Rough figures, taken from calculations and perturbed at random

When Al on Hf's site next to N on O's site in HfO2 (Pca21) is calculated with approximate HSE06, the charge-state transition level (3+/+) referenced to the VBM is 2.33 eV.